amorphous aluminum lanthanum tantalum oxide (Al0.76La0.15Ta0.09O1.59) by ML-r2SCAN+rVV10 (remark: a learned potential made the glass) => density 4.4 g/cm3
Mg6UN12 (R-3) by ML-r2SCAN => plasma energy 1.5 eV